1. tetragonal Ga2Mn2SrC (space group P4/mmm): ML-r2SCAN longitudinal sound speed 5.31 km/s
2. tetragonal Fe2ZnMgCa (space group I-4m2): ML-r2SCAN longitudinal sound speed 4.77 km/s
3. monoclinic Ag2PdSc8 (space group C2/m): ML-r2SCAN longitudinal sound speed 5.03 km/s
4. orthorhombic SnBa3P4 (space group Pnma): ML-r²SCAN+rVV10 longitudinal sound speed 4.02 km/s
5. Pt4CuIr5 (space group P4/mmm): ML-r2SCAN longitudinal sound speed 4.80 km/s
6. weberite-type NbNd3O7 (space group Cmcm): ML-r2SCAN longitudinal sound speed 6.20 km/s
7. orthorhombic Au3La7 (space group Pnma): ML-r2SCAN longitudinal sound speed 2.69 km/s
8. NiWN2 (space group P63/mmc): ML-r2SCAN longitudinal sound speed 6.62 km/s
9. trigonal Co2Ag (space group P3m1): ML-r2SCAN longitudinal sound speed 4.87 km/s
10. C24H26Sn4 (space group P-1): ML-r²SCAN+rVV10 longitudinal sound speed 3.03 km/s
11. orthorhombic MnFeCsAs3O11 (space group Pnma): ML-r²SCAN+U longitudinal sound speed 4.84 km/s
12. orthorhombic N6H10O (space group P2_12_12_1): ML-r²SCAN+rVV10 longitudinal sound speed 4.53 km/s
13. tetragonal Y8Te (space group I4/mmm): ML-r2SCAN longitudinal sound speed 3.82 km/s
14. tetragonal AgZn2Ga5 (space group I4/mmm): ML-r2SCAN longitudinal sound speed 3.59 km/s
15. HfNi2Ir (space group R-3m): ML-r2SCAN longitudinal sound speed 4.96 km/s
16. Al3Mg4 (space group I4/mmm): ML-r2SCAN longitudinal sound speed 6.66 km/s